Machine-learning estimates, not calculations

BiTi8O7(010)/YB6(110) interface | ML-r²SCAN+rVV10 | ideal work of separation (W_sep) 2.47 J/m2
SiGe(110)/Ar(100) interface | ML-r²SCAN+rVV10 | ideal work of separation (W_sep) 0.1 J/m2
PtSb(10-10)/Cu(111) interface | ML-r²SCAN+rVV10 | ideal work of separation (W_sep) 1.75 J/m2
P4/mbm RbAlF4(100) on Pnma SrH2(001) | ML-r²SCAN+rVV10 | ideal work of separation (W_sep) 0.73 J/m2
Rh2S3(100)/CdSnAs2(100) interface | ML-r²SCAN+rVV10 | ideal work of separation (W_sep) 0.89 J/m2
Li(100)/AlGaN2(010) [wurtzite (10-10)] interface | ML-r²SCAN+rVV10 (remark: this method failed a lab check: work of separation) | ideal work of separation (W_sep) 1.85 J/m2
I4/mmm SnF4(001) on Pm-3m BaSnO3(100) | ML-r²SCAN+rVV10 | ideal work of separation (W_sep) 0.41 J/m2
Mo3B2(100)/RbF(100) interface | ML-r²SCAN+rVV10 (remark: this method failed a lab check: work of separation) | ideal work of separation (W_sep) 0.98 J/m2
Bi2O2Se(103)/LaScO3(001) interface | ML-r²SCAN+rVV10 | ideal work of separation (W_sep) 1.15 J/m2
TiRe(110)/RbI(110) interface | ML-r²SCAN+rVV10 (remark: this method failed a lab check: work of separation) | ideal work of separation (W_sep) 0.69 J/m2
RuB2(100)/PbCl2(101) interface | ML-r²SCAN+rVV10 (remark: this method failed a lab check: work of separation) | ideal work of separation (W_sep) 0.86 J/m2
rock salt-type KCl(110) with a TiAl(101) overlayer | ML-r²SCAN+rVV10 (remark: this method failed a lab check: a work of adhesion's change between two substrates) | separation work 0.56 J/m2
HfMo2(110)/Ba2ZnSb2(011) interface | ML-r²SCAN+rVV10 (remark: this method failed a lab check: work of separation) | ideal work of separation (W_sep) 2.06 J/m2
HfC(100)/ZnF2(100) interface | ML-r²SCAN+rVV10 (remark: this method failed a lab check: work of separation) | ideal work of separation (W_sep) 1.29 J/m2
Nb5Se4(100)/Ta3Al2C(100) interface | ML-r²SCAN+rVV10 | ideal work of separation (W_sep) 1.83 J/m2
Ni3Sn4(20-1)/cubic HfO2(111) interface | ML-r²SCAN+rVV10 (remark: this method failed a lab check: work of separation) | ideal work of separation (W_sep) 0.58 J/m2
PaAs2(001)/WC(10-10) interface | ML-r²SCAN+rVV10 | ideal work of separation (W_sep) 2.57 J/m2
Ta2GaC(0001)/Nb2Se9(001) interface | ML-r²SCAN+rVV10 (remark: this method failed a lab check: work of separation) | ideal work of separation (W_sep) 3.13 J/m2
P4/mmm MnIr(112) on Fm-3m Cu(110) | ML-r²SCAN+rVV10 | ideal work of separation (W_sep) 3.53 J/m2
hexagonal Co(10-10)/TiAl(001) interface | ML-r²SCAN+rVV10 | ideal work of separation (W_sep) 4.98 J/m2
Bi2Ir2O7(100)/Mo(100) interface | ML-r²SCAN+rVV10 | ideal work of separation (W_sep) 4.03 J/m2
Fm-3m NiSi2(111) on P-6m2 GaSe(0001) | ML-r²SCAN+rVV10 (remark: this method failed a lab check: work of separation) | ideal work of separation (W_sep) 0.34 J/m2
P6222 NbGe2(0001) on Pm-3m NdB6(111) | ML-r²SCAN+rVV10 | ideal work of separation (W_sep) 2.2 J/m2
NiSi(011)/MoC(11-20) interface | ML-r²SCAN+rVV10 | ideal work of separation (W_sep) 4.15 J/m2